Calculated results with some random noise added

formula, space group, case, theory, E(+1/0) − E_VBM [eV]
C, Fd-3m, C monovacancy and one O atom in place of a host C atom on neighbouring sites, approximate HSE06, 1.56